A machine-learned model estimated all of the following values to approximate the stated functional; they are not calculations or measurements. Some random noise has been added.

We consider Br at a site normally held by O and the Bi-on-O substitution on neighbouring sites in monoclinic HfO2, for which the ML-predicted HSE06 pair dissociation energy (energy needed to split the neutral pair into isolated neutral defects) is 3.12 eV.
The ML-predicted r2SCAN number for the energy of segregation (dopant at the optimal interface site minus dopant in the semiconductor) of vanadium at an interstitial site located at the Si(001)/NiGa boundary (remark: an idealized interface) is about -1.6 eV.
This section concerns the Cr(110)/NiGe(011) (MnP structure) interface after the addition of 8.4 atoms/nm² of B (remark: not checked against measurements), whose relaxed interfacial work of separation in ML-predicted r2SCAN is 2.9 J/m2.
Evaluating the binding energy for the Fe_i defect adjacent to the Pt-on-Ge substitution in SiGe, ordered as zinc blende (the real alloy is random) (remark: all defects neutral) with ML-predicted HSE06 gives 1.4 eV.
Our ML-predicted HSE06 estimate of the defect-pair binding energy (all species neutral, positive for attraction) for a single Te atom replacing O and the Nb interstitial in adjacent positions in the Y2O3 lattice is 0.2 eV.
With ML-predicted HSE06, the interstitial detachment energy (cost of moving the added interstitial far from the cluster, all species neutral) for Ge containing the W_i defect attached to the vacancy-dopant cluster Bi2V is 1.9 eV.
ML-predicted HSE06 predicts the binding energy (separated minus paired, all defects neutral) for a pair of adjacent defects in θ-Al2O3 comprising Si on the O sublattice and the As_Al substitutional defect to be 3.8 eV.
Next is B on the Si sublattice at the interface of Si(110) with an overlayer of Al (remark: an idealized interface), where ML-predicted r2SCAN puts the segregation energy (negative when the best interface site is more stable than a site inside the semiconductor) at -0.9 eV.
Within the ML-predicted r2SCAN approximation, the bulk-to-interface transfer energy (dopant energy at the best interface site minus that in the semiconductor) for a single Sn atom replacing Si at the interface of amorphous Zn0.7Zr0.3O1.3 on Si(001) (remark: an idealized interface; a learned potential made the glass) takes the value 0.2 eV.
This section concerns the nearest-neighbour pair of interstitial Ta and one Co atom in place of a host Si atom in Si2N2O (Cmc21), whose binding energy (cost of moving the two defects far apart, all species neutral) in ML-predicted HSE06 is 6.6 eV.
Within ML-predicted r2SCAN, the bulk-to-interface transfer energy (dopant energy at the best interface site minus that in the semiconductor) for the B interstitial at the junction of Pd and Si(001) (remark: an idealized interface) comes to -2.7 eV.
In the case of Ag(111) on VSi2(11-21) (C40 structure) with 5.7 atoms/nm² of Mn between them (remark: not checked against measurements), the work of separation (relaxed separated slabs minus the joined interface, per unit area, with the impurity on its preferred side) from ML-predicted r2SCAN is 2.06 J/m².
Note that the ML-predicted HSE06 defect binding energy (pair and separate parts all uncharged, positive means bound) for the defect formed when the O monovacancy captures interstitial Au in hafnon, HfSiO4 is 6.67 eV.
